# Surrogate-model predictions for materials that may not exist

NaLi3S2 [Cmcm], (102) surface, from the bulk band edges by ML-r2SCAN => ionization potential (IP) 4.80 eV
TlCr3Se5 [C2/m], (001) surface, from the bulk band edges by ML-r2SCAN+rVV10 => ionization potential (IP) 4.31 eV
Ba2CdWO6 [Fm-3m], (110) surface, from the bulk band edges by ML-HSE06 => ionization potential (IP) 6.80 eV
RbBrF2 [No. 166], (0001) slab, from the bulk band edges by ML-HSE06 => ionization potential (IP) 6.46 eV
GaB3O6 [Ibam], (010) surface, from the bulk band edges by ML-r2SCAN => ionization potential (IP) 8.27 eV
Cs4Au6S5 [No. 8], (100) slab, from the bulk band edges by ML-HSE06 => ionization potential (IP) 4.64 eV
CaY4Si3O13 [No. 173], (10-10) slab, from the bulk band edges by ML-HSE06 => ionization potential (IP) 7.89 eV
Ga2AlVO6 [No. 15], (100) slab, from the bulk band edges by ML-r2SCAN+U => ionization potential (IP) 6.57 eV
Ra2PtO3 [No. 71], (110) slab, from the bulk band edges by ML-r2SCAN => ionization potential (IP) 3.35 eV
Ba7TaPb9Cl14F23 [P4/nmm], (102) surface, from the bulk band edges by ML-HSE06 => ionization potential (IP) 5.58 eV
K3LaAc2Te6 [C2/m], (100) surface, from the bulk band edges by ML-HSE06 => ionization potential (IP) 4.95 eV
lanthanum tantalate [No. 15], (110) slab, from the bulk band edges by ML-HSE06 => ionization potential (IP) 5.87 eV
C2H6K3O8Sb [No. 2], (010) slab, from the bulk band edges by ML-r2SCAN+rVV10 => ionization potential (IP) 5.22 eV
YSbO4 [No. 14], (100) slab, from the bulk band edges by ML-r2SCAN => ionization potential (IP) 6.18 eV
Nd(OH)2F [P21/m], (001) surface, from the bulk band edges by ML-HSE06 (remark: 4f levels left out) => ionization potential (IP) 6.97 eV
Zn(OH)F [P21/c], (010) surface, from the bulk band edges by ML-HSE06 => ionization potential (IP) 8.01 eV